* a-Zn$_{0.46}$Si$_{0.3}$Hf$_{0.24}$O$_{0.62}$N$_{0.62}$: ML-r2SCAN+rVV10 (remark: a learned potential made the glass) formation energy E$_f$ -1.78 eV per atom
* SrCaC7O16 (P1): ML-PBE0 (remark: without LO-TO splitting) highest optical phonon frequency at Γ 1793 1/cm